Predictions of a model fitted to DFT:

When the β-Al1.25In0.25Ga0.5O3/β-Al0.75In0.5Ga0.75O3 interface, pseudomorphic on β-AlGaO3(001) is calculated with an ML model of a dielectric-dependent hybrid + SOC (remark: this method failed a lab check), the conduction band offset (β-Al0.75In0.5Ga0.75O3 relative to β-Al1.25In0.25Ga0.5O3) is -0.7 eV. When a cubic YB6(111)/rhombohedral KNdTe2(10-14) stack is calculated with ML-r2SCAN+rVV10 with HSE06 band edges (remark: this method failed a lab check; 4f levels left out), the n-SBH is 0.6 eV. When Te solute in Ni at 500 K is calculated with ML-r2SCAN meta-GGA, the free energy of solute segregation to grain boundaries is -0.9 eV. We ran ML-r2SCAN meta-GGA on LuP2HPtO9 in P2_1/c, #14 (300 K) and found that its kL (no isotope scattering) is 4 W/(m·K).